crystal	functional	interfacial energy [J m-2]
ScSi in contact with β-Ga2O3 (100)	ML-r2SCAN meta-GGA	-4.08
Lu in contact with InAlAs2 (001)	ML-r2SCAN meta-GGA	-2.56
ScCu2Ga in contact with Si (111)	ML-r2SCAN meta-GGA	0.16
TaRu in contact with GaAs (110)	ML-r2SCAN meta-GGA	0.62
Ta2Ni in contact with c-BN (110)	ML-r2SCAN meta-GGA	3.65
NbN in contact with ZnO (10-10)	ML-r2SCAN meta-GGA	-0.61
Ta2C in contact with In2AsP (001)	ML-r2SCAN meta-GGA	0.88
HfNi2Si2 in contact with InGaP2 (001)	ML-r2SCAN meta-GGA	0.68
TiS in contact with GaAs (100)	ML-r2SCAN meta-GGA	0.85
LaSe in contact with InGaAs2 (110)	ML-r2SCAN meta-GGA	0.34
RhAs in contact with GaN (0001)	ML-r2SCAN meta-GGA	1.41
MgAg in contact with H-terminated diamond (100)	ML-r2SCAN meta-GGA	1.09
YSb on CdTe(001)	ML-r2SCAN meta-GGA	-0.21
Zr5Si3 in contact with ZnTe (110)	ML-r2SCAN meta-GGA	0.65
V2B3 in contact with AlGaN2 (000-1)	ML-r2SCAN meta-GGA	2.06
Gd in contact with AlN (10-10)	ML-r2SCAN meta-GGA	0.36